Estimates, from a fitted model

Columns: ML-estimated thermal conductivity λ [W/(m K)]; ML-estimated Young's modulus [GPa]; ML-estimated melting temperature T_m [K]
praseodymium niobate: 2.75, 130, 1984
Nb2 Pt1 S6 [C2/m]: 13.7, 69, 1474
Cd0.02Zn0.98Te: 8.2, 60, 1479
dipotassium diselenide: 1.10, 23, 876
Cd$_{0.85}$Cu$_{0.15}$S: 3.11, 52, 1415
Co1 Si1 Te3: 1.78, 48, 998
Mg3Al2Pd3Se9O27: 2.27, 70, 970
Sc$_{0.16}$In$_{0.84}$N: 17.7, 150, 1797